Surrogate-model predictions

Task: estimate the ML-predicted HSE06 result for Te at a site normally held by O and the Sc_Hf substitutional defect side by side in monoclinic HfO2.
Answer: fixed-charge binding energy for Sc_Hf(-1) + Te_O(-2) → Sc_Hf–Te_O(-3) 0.23 eV

Q: What does ML-estimated HSE06 give for N on O's site next to interstitial Cu in α-quartz SiO2?
A: The energy gain upon N_O(0) + Cu_i(+1) → N_O–Cu_i(+1) is 1.33 eV.

Q: What does surrogate HSE06 give for the first-neighbour pair formed by an interstitial Na atom and an extra Li atom between lattice sites in 4H-SiC?
A: The binding energy for all-neutral constituents is 1.15 eV.

Q: What does ML-HSE06 give for a complex of Be on the Zr site and an O interstitial in monoclinic ZrO2?
A: The binding energy of the complex formed via Be_Zr(-2) + O_i(-2) → Be_Zr–O_i(-4) is -0.22 eV.

Q: What does ML-predicted HSE06 give for a complex of substitutional Si on the Al sublattice and a Si atom occupying an Al site in θ-Al2O3?
A: The binding energy (positive if they attract) (Fermi level at the valence band's top) is -0.5 eV.

Task: estimate the ML-predicted r2SCAN result for the -1 state of As on Ga moving with a neighbouring V_Ga in β-Ga2O3.
Answer: kinetic barrier to long-range diffusion 3.13 eV

Task: estimate the estimated HSE06 result for Fe on Al's site next to I on N's site in wurtzite AlN (space group P63mc).
Answer: neutral binding energy 2.59 eV

Q: What does ML-HSE06 give for a complex of As on the Si site and O at a Si site in diamond cubic Si (space group Fd-3m)?
A: The binding energy of the neutral pair is 1.67 eV.

Q: What does ML-HSE06 give for an I atom occupying an As site beside Cd on the Ga site in zinc-blende GaAs (space group F-43m)?
A: The binding energy (positive if they attract) (Cd_Ga(-1) + I_As(+2) → Cd_Ga–I_As(+1)) is 0.82 eV.

Task: estimate the surrogate HSE06 result for P on Ge's site next to interstitial Li in germanium.
Answer: complex binding energy for total charge 0 0.02 eV

Q: What does ML-r2SCAN give for Cl(i) [-1] in Y2O3 (bixbyite)?
A: The rate-limiting migration barrier is 1.66 eV.

Task: estimate the ML-predicted HSE06 result for a nearest-neighbor pair of a beryllium atom at an interstitial site and a Be_Zr substitution in Hf0.5Zr0.5O2 in hafnia's polar orthorhombic form, with Hf and Zr in alternate (001) planes (remark: shallow levels aren't counted).
Answer: ε(0/-2) referenced to the valence band edge 5 eV

Q: What does estimated HSE06 give for the -1 state of Y_Zn bound to a nearest-neighbour Zn vacancy in zinc-blende ZnS?
A: The migration barrier is 1.6 eV.

Task: estimate the ML-HSE06 result for Si replacing a C atom paired with substitutional Te on the C sublattice in C (space group Fd-3m) (remark: shallow levels aren't counted).
Answer: ε(+1/0) referenced to the valence band edge 3.19 eV

Task: estimate the ML-estimated HSE06 result for a N atom occupying an O site paired with Sn in place of one Ge atom in rutile GeO2.
Answer: binding energy (attraction positive) for N_O(+5) + Sn_Ge(0) → N_O–Sn_Ge(+5) 0.04 eV

Q: What does ML-predicted HSE06 give for an extra Co atom between lattice sites as a nearest neighbour of substitutional C on the Ga site in wurtzite GaN (space group P63mc)?
A: The binding energy for E_F pinned at mid-gap is 0.74 eV.

Q: What does estimated HSE06 give for a nearest-neighbor pair of a Ni interstitial and Ca replacing an Al atom in cubic AlAs?
A: The binding energy of the complex formed via Ca_Al(-1) + Ni_i(+1) → Ca_Al–Ni_i(0) is 0.68 eV.

Q: What does ML-HSE06 give for As on P's site next to a vacancy of P in ZB InP?
A: The binding energy (positive if they attract) (Fermi level at the valence band's top) is 0.05 eV.

Q: What does ML-estimated HSE06 give for Be on Ga's site next to Sc on Ga's site in zinc-blende GaP?
A: The binding energy evaluated at the valence band's top is 0.05 eV.

Q: What does surrogate HSE06 give for the 1NN complex of one O atom in an interstitial position with Y at a site normally held by Ge in zinc-blende SiGe (an ordered alloy)?
A: The binding energy (positive if they attract) (Y_Ge(0) + O_i(0) → Y_Ge–O_i(0)) is 0.72 eV.

Q: What does ML-estimated HSE06 give for a nearest-neighbor pair of silicon on the tin site and lithium on the tin site in rutile SnO2?
A: The complex binding energy for total charge +1 is 1.18 eV.

Q: What does surrogate r2SCAN give for interstitial vanadium diffusion in β-silicon nitride (space group P63/m) (charge state 0)?
A: The migration barrier is 0.77 eV.

Task: estimate the ML-predicted HSE06 result for the Be_i-N_i pair in ZrSiO4 (space group I41/amd).
Answer: association energy for Be_i(+2) + N_i(+2) → Be_i–N_i(+4) -1.18 eV

Q: What does estimated HSE06 give for the Lu_Ti-Zn_Ti complex in antiferrodistortive SrTiO3 (remark: shallow levels aren't counted)?
A: The transition level above valence band (-1/-3) is 0.9 eV.

Q: What does ML-estimated r2SCAN give for Ru in interstitial configuration with charge 0 in GaSb (zinc-blende)?
A: The hopping barrier for long-range diffusion is 0.73 eV.

Task: estimate the ML-estimated r2SCAN result for vacancy-assisted Pd on Si sites (with V_Si) in NiSi2 (fluorite-type).
Answer: migration barrier 1.77 eV

Task: estimate the ML-predicted HSE06 result for the nearest-neighbour configuration of Ni at an interstitial site and Cl at an interstitial site in zircon-type HfSiO4.
Answer: pair binding energy (Cl_i(-1) + Ni_i(0) → Cl_i–Ni_i(-1)) 0.79 eV

Task: estimate the surrogate HSE06 result for a nearest-neighbor pair of interstitial Li and a Be atom occupying an In site in InGaZnO4 (space group P2/m) (an ordered alloy).
Answer: binding energy for Be_In(-1) + Li_i(+1) → Be_In–Li_i(0) 0.92 eV

Task: estimate the ML-estimated r2SCAN result for Cu in interstitial configuration carrying total charge +2 in bulk 2H-WSe2.
Answer: rate-limiting migration barrier 0.73 eV

Task: estimate the surrogate HSE06 result for the 1NN complex of Nb at a site normally held by La with one Li atom in an interstitial position in A-La2O3.
Answer: binding energy for Nb_La(-1) + Li_i(+1) → Nb_La–Li_i(0) 0.5 eV

Q: What does estimated HSE06 give for the Cu_Al-Ge_La complex in rhombohedral perovskite LaAlO3?
A: The binding energy associated with Cu_Al(-2) + Ge_La(-1) → Cu_Al–Ge_La(-3) is 0.16 eV.

Q: What does estimated r2SCAN give for O on the Te site paired with a Te vacancy in the 0 charge state in ZnTe (zinc-blende)?
A: The migration barrier is 2.02 eV.